monoclinic Cu2TaBaAs3 [C2], arsenic-on-copper antisite defect by ML-DD-RSH-CAM (remark: further charges may be stable) → transition level ε(0/-) measured from the VBM 0.90 eV
1L GaTe contacted by Cd(10-10) by ML-r2SCAN+rVV10 with HSE06 band edges (remark: this method failed a lab check) → n-SBH 0.53 eV
germanium-silicon-sulfur glass (28 at.% Ge, 31 at.% Si and 41 at.% S) by ML-r2SCAN+rVV10 (remark: a learned potential made the glass) → mass density 2.89 g/cm³
monoclinic Y3SiMoAs [P2] by ML-r2SCAN → shear modulus of elasticity 51 GPa
β-Al1.25In0.25Ga0.5O3/β-AlxIn1−xGaO3 (x = 0.75) heterojunction, strained to β-Ga2O3 (010) by an ML model of a dielectric-dependent hybrid + spin-orbit coupling (remark: this method failed a lab check) → conduction band step from the first layer to the second layer -0.23 eV
Al25.2Hf15.5O40.3N19 glass by ML-r2SCAN+rVV10 (remark: a learned potential made the glass) → formation energy per atom (E_form) -2.74 eV per atom
a-Nb0.8Si0.2O2.4 on InAs by ML-r2SCAN with hybrid band edges (remark: a learned potential made the glass; this method failed a lab check) → electron injection barrier 2.11 eV
orthorhombic Cu3Sc [Pmma] by ML-r2SCAN → formation energy per atom -0.17 eV per atom
orthorhombic La2CaO4 [Cmcm] by ML-r2SCAN (remark: without LO-TO splitting) → ω_max(Γ) 540 cm^-1
orthorhombic InOs2Hf2 [Immm] by ML-r2SCAN → estimated band gap E_g 0.00 eV
GaAs1−xSbx (x = 0.9375)/InxGa1−xAs (x = 0.75) heterojunction, strained to GaAs (001) by ML-HSE06 + spin-orbit coupling (remark: this method failed a lab check) → conduction band step from the first layer to the second layer -0.67 eV
orthorhombic Zr2SrBaO6 [Cmmm] by ML-r2SCAN → average electron effective mass 0.61 mₑ